Crystal	Symmetry	Theory	Result
Sr2YMoO6	C2/m	ML-HSE06	ion-clamped dielectric constant 4.37
LiHoMgWN4	Pc	ML-r2SCAN	ion-clamped dielectric constant 5.21
TaCu3Si2Se6S2	P2_1	ML-r2SCAN	r2SCAN high-frequency relative permittivity 6.96
InSbF6	R-3	ML-r2SCAN	r2SCAN high-frequency relative permittivity 2.64
GaSbO4	C2/m	ML-r2SCAN+U and HSE06	ion-clamped dielectric constant 3.58
Lu2ZrO5	Cmcm	ML-r2SCAN	ion-clamped dielectric constant 3.72
Rb2Sn4TeBr8	I4/m	ML-HSEsol	ion-clamped dielectric constant 4.61
LiSbS4	P2_1/c	ML-r2SCAN	r2SCAN high-frequency relative permittivity 7.11
KAgSe	P4/nmm	ML-r2SCAN	r2SCAN high-frequency relative permittivity 5.63
TmWO4I	P-1	ML-r2SCAN	ion-clamped dielectric constant 4.01
AgCd2AlS4	I-42m	ML-r2SCAN	r2SCAN high-frequency relative permittivity 5.36
Ga10Hf2O19	Pm	ML-r2SCAN	r2SCAN high-frequency relative permittivity 3.61
In3AcS6	R-3	ML-HSE06	ion-clamped dielectric constant 6.36
Zr3UTiO11	P-1	ML-r2SCAN	ion-clamped dielectric constant 5.29
SrMnSeS	P4/nmm	ML-HSE06	ion-clamped dielectric constant 5.22
C13H14BN3O	P1	ML-r2SCAN	ion-clamped dielectric constant 2.83
TaGa6Ag3Ge3Se16	P2_12_12_1	ML-r2SCAN and r2SCAN+rVV10	ion-clamped dielectric constant 7.98
TiCd3Ga3Co3Te3O24	P1	ML-r2SCAN+U and HSE06	ion-clamped dielectric constant 4.64
Cu2GeS3	Cmc2_1	ML-r2SCAN and HSE06	ion-clamped dielectric constant 8.2
Sr5W2N7	P-1	ML-r2SCAN	r2SCAN high-frequency relative permittivity 5.07
RbMnCl3	Pnma	ML-r2SCAN+U+rVV10 and PBEsol+U	ion-clamped dielectric constant 3.13
YSnO(BO3)	Pnma	ML-HSE06	ion-clamped dielectric constant 3.88
GeSbO3F	P2_1/c	ML-HSE06	ion-clamped dielectric constant 3.43
BeNiHfS4	P4_122	ML-r2SCAN	r2SCAN high-frequency relative permittivity 9.0
Ti2HfNbO8	P1	ML-HSE06, on the structure from r2SCAN+U	ion-clamped dielectric constant 5.34
BaCaZn2Ni2F12	P-1	ML-r2SCAN+U and HSE06	ion-clamped dielectric constant 2.30
Y4Hf4Mg3O17	P-1	ML-r2SCAN	r2SCAN high-frequency relative permittivity 3.92
CaB5O7F3	Cmc2_1	ML-HSE06	ion-clamped dielectric constant 2.22
SrCaVBiO6	P-1	ML-r2SCAN	ion-clamped dielectric constant 3.82
PdSc2O4	Pbcn	ML-HSE06	ion-clamped dielectric constant 5.02
MgMoO4	Pmc2_1	ML-r2SCAN	ion-clamped dielectric constant 3.54
BaCa3(CO3)4	R32	ML-HSE06	ion-clamped dielectric constant 2.56